Output of a DFT surrogate for known or invented materials (not simulated directly).

formula	theory	remark	density [g/cc]
amorphous La67Al29Zr4 oxide	ML-r2SCAN+rVV10	a learned potential made the glass	5.54
amorphous As29Ge10Se61	ML-r2SCAN+rVV10	a learned potential made the glass	4.30
a-SiAlZnOx (Si:Al:Zn = 44:30:26)	ML-r2SCAN+rVV10	a learned potential made the glass	3.13
amorphous Ge35Ti34Nb26Ta5 oxide	ML-r2SCAN+rVV10	a learned potential made the glass	4.18
a-In–Ba–Ga–Te (37 at.% In, 27 at.% Ba, 6 at.% Ga and 30 at.% Te)	ML-r2SCAN+rVV10	a learned potential made the glass	5.52
amorphous Si69Al24P7 oxide	ML-r2SCAN+rVV10	a learned potential made the glass	2.32
amorphous Hf35Cu32Ga23As10 oxide	ML-r2SCAN+rVV10	a learned potential made the glass	6.99
a-ZnSiWOx (Zn:Si:W = 54:34:12)	ML-r2SCAN+rVV10	a learned potential made the glass	4.56
a-AlSiHfZrOx (Al:Si:Hf:Zr = 37:31:26:6)	ML-r2SCAN+rVV10	a learned potential made the glass	4.77
Ti–La–Sb amorphous alloy (56 at.% Ti, 13 at.% La and 31 at.% Sb)	ML-r2SCAN+rVV10	a learned potential made the glass	5.69
a-GaSnOx (Ga:Sn = 62:38)	ML-r2SCAN+rVV10	a learned potential made the glass	5.91
a-HfLaLuOx (Hf:La:Lu = 69:16:15)	ML-r2SCAN+rVV10	a learned potential made the glass	8.85
a-AlBSiKOx (Al:B:Si:K = 56:16:16:12)	ML-r2SCAN+rVV10	a learned potential made the glass	2.50
a-Co–Si–B (58 at.% Co, 10 at.% Si and 32 at.% B)	ML-DFT (r2SCAN)	a learned potential made the glass	7.45
a-InAlZnOx (In:Al:Zn = 43:32:25)	ML-r2SCAN+rVV10	a learned potential made the glass	5.46
a-SiMgKPOx (Si:Mg:K:P = 58:17:16:9)	ML-r2SCAN+rVV10	a learned potential made the glass	2.34
Co–Al–Cr–B amorphous alloy (36 at.% Co, 32 at.% Al, 20 at.% Cr and 12 at.% B)	ML-DFT (r2SCAN)	a learned potential made the glass	5.80
a-Bi–Te–Se (18 at.% Bi, 60 at.% Te and 22 at.% Se)	ML-r2SCAN+rVV10	a learned potential made the glass	5.89
a-Al-B-Mg-O-N (cation ratio Al:B:Mg = 58:35:7, N/(N+O) = 0.26)	ML-r2SCAN+rVV10	a learned potential made the glass	2.76
amorphous Sn12Se36S52	ML-r2SCAN+rVV10	a learned potential made the glass	3.36
a-Sn–Ge–Se (9 at.% Sn, 29 at.% Ge and 62 at.% Se)	ML-r2SCAN+rVV10	a learned potential made the glass	4.55
amorphous aluminum hafnium oxide (Hf/(Al+Hf) = 0.22)	ML-r2SCAN+rVV10	a learned potential made the glass	4.96
Fe–Nb–B amorphous alloy (66 at.% Fe, 6 at.% Nb and 28 at.% B)	ML-DFT (r2SCAN)	a learned potential made the glass	7.31
a-Hf-Al-O-N (cation ratio Hf:Al = 90:10, N/(N+O) = 0.21)	ML-r2SCAN+rVV10	a learned potential made the glass	9.33